Surrogate-model predictions

silicon, N at a Si site beside Ag on the Si site
functional: estimated HSE06
binding energy (positive if they attract) (Fermi level at the conduction band's bottom): 1.75 eV

Si2N2O (space group Cmc21), Zr_Si substitutional defect with Ge at a site normally held by Si as its nearest neighbour
functional: surrogate HSE06
binding energy (positive if they attract) (between neutral defects): 0.06 eV

monoclinic ZrO2 (space group P21/c), Si_O-Y_Zr pair
functional: surrogate HSE06
binding energy for Si_O(+1) + Y_Zr(-1) → Si_O–Y_Zr(0): 0.55 eV

polar orthorhombic HfO2, Zr on Hf's site next to interstitial Na
functional: ML-HSE06
complex binding energy with E_F at mid-gap: 0.02 eV

β-Ga2O3 (space group C2/m), Ge_Ga-Si_O pair
functional: ML-HSE06
binding energy (positive if they attract) (Fermi level at the conduction band's bottom): 1.6 eV

diamond, single C interstitial and a single Cl interstitial side by side
functional: ML-predicted HSE06
neutral binding energy: 4.43 eV

hexagonal GaN, Ni interstitial beside Ba substituting for Ga
functional: estimated HSE06
energy gain upon Ba_Ga(-1) + Ni_i(+1) → Ba_Ga–Ni_i(0): 0.91 eV

cubic Y2O3 (space group Ia-3), 1NN complex of one C atom in place of a host O atom with a single Al atom replacing Y
functional: surrogate HSE06
binding energy associated with Al_Y(0) + C_O(+6) → Al_Y–C_O(+6): 2.08 eV

rutile SnO2, C_i-Cu_i pair
functional: ML-HSE06
charge-neutral pair binding energy: 1.24 eV

α-quartz SiO2, N on O's site next to Si on O's site
functional: ML-predicted HSE06
binding energy (positive if they attract) (N_O(0) + Si_O(+1) → N_O–Si_O(+1)): 4.03 eV

diamond-cubic Ge (space group Fd-3m), Ga_Ge-O_i complex
functional: surrogate HSE06
binding energy with the Fermi level at the valence band's top: 0.12 eV

h-BN (space group P63/mmc), Ta substituting for B and Be substituting for B side by side
functional: ML-estimated HSE06
E_B (neutral): 3.85 eV

zincite (ZnO), 1NN complex of substitutional Ta on the Zn site with In on the Zn sublattice
functional: ML-HSE06
binding energy associated with In_Zn(+1) + Ta_Zn(+3) → In_Zn–Ta_Zn(+4): -1.28 eV

4H-SiC, complex of the Cl-on-C substitution and interstitial Na at nearest-neighbour separation
functional: ML-predicted HSE06
binding energy (positive if they attract) (Fermi level at the valence band's top): -1.29 eV

wurtzite AlN (space group P63mc), Si on N's site next to Ti on Al's site
functional: ML-estimated HSE06
Fermi-level-dependent binding energy at the valence band's top: -1.07 eV

α-Al2O3 (space group R-3c), Fe substituting for Al next to In substituting for Al
functional: ML-estimated HSE06
pair binding energy (Fe_Al(-2) + In_Al(0) → Fe_Al–In_Al(-2)): 0.27 eV

zinc-blende GaAs (space group F-43m), Sn on Ga's site next to Zr on Ga's site
functional: surrogate HSE06
binding energy (positive if they attract) (Fermi level at mid-gap): -0.27 eV

bixbyite In2O3 (space group Ia-3), N on O's site next to Na on In's site
functional: ML-predicted HSE06
binding energy (positive if they attract) (N_O(+4) + Na_In(0) → N_O–Na_In(+4)): 3.86 eV

zircon, ZrSiO4, W in place of one Zr atom beside N substituting for O
functional: estimated HSE06
defect-pair binding energy for N_O(+4) + W_Zr(+2) → N_O–W_Zr(+6): -1.99 eV

zinc-blende GaSb, nearest-neighbor pair of a Li interstitial and a F atom occupying a Sb site
functional: estimated HSE06
energy lowering upon pairing, F_Sb(-2) + Li_i(+1) → F_Sb–Li_i(-1): 1.07 eV

beta-Si3N4, Hf_Si-Zn_Si complex
functional: ML-estimated HSE06
complex binding energy with E_F at the valence band's top: 0.41 eV

HfZrO4 (space group Pc), Al_Hf-W_Zr pair, an ordered alloy
functional: ML-HSE06
binding energy of the -5 complex: -0.2 eV

MgO (space group Fm-3m), one N atom in an interstitial position and interstitial Cu on neighbouring sites
functional: ML-predicted HSE06
reaction energy gain for Cu_i(+2) + N_i(+2) → Cu_i–N_i(+4): -1.06 eV

zinc-blende GaP (space group F-43m), Ba substituting for Ga adjacent to the S_P substitutional defect
functional: ML-predicted HSE06
fixed-charge binding energy for Ba_Ga(0) + S_P(+1) → Ba_Ga–S_P(+1): 0.49 eV

CaF2 (space group Fm-3m), nearest-neighbour configuration of the Zr_Ca substitutional defect and one Zr atom in place of a host Ca atom
functional: estimated HSE06
charge-conserving binding energy for Zr_Ca(0) + Zr_Ca(+1) → Zr_Ca–Zr_Ca(+1): 0.87 eV

SiGe, ordered as zinc blende (the real alloy is random), interstitial Li atom adjacent to S substituting for Si
functional: ML-predicted HSE06
binding energy (attraction positive) for S_Si(0) + Li_i(+1) + e⁻ → S_Si–Li_i(0): 0.58 eV

anatase (TiO2), nearest-neighbor pair of an extra, interstitial chlorine atom and substitutional niobium on the titanium sublattice
functional: ML-predicted HSE06
binding energy (positive if they attract) (Nb_Ti(+1) + Cl_i(+1) → Nb_Ti–Cl_i(+2)): -0.08 eV

tetragonal SrTiO3, Al substituting for Ti paired with the Co interstitial at nearest-neighbour distance
functional: ML-predicted HSE06
reaction energy gain for Al_Ti(-1) + Co_i(+1) → Al_Ti–Co_i(0): 0.17 eV

2H-MoS2 (space group P63/mmc), substitutional Ga on the Mo site adjacent to the Re-on-Mo substitution
functional: estimated HSE06
fixed-charge binding energy for Ga_Mo(-2) + Re_Mo(+1) → Ga_Mo–Re_Mo(-1): 0.89 eV

2H-WSe2, nearest-neighbor pair of a hydrogen interstitial and substitutional fluorine on the selenium sublattice
functional: ML-predicted HSE06
binding energy (positive if they attract) (F_Se(0) + H_i(0) → F_Se–H_i(0)): 0.99 eV

hexagonal La2O3 (space group P-3m1), 1NN complex of Ge substituting for La with a single Cr interstitial
functional: ML-predicted HSE06
pair binding energy at total charge +1: 1.38 eV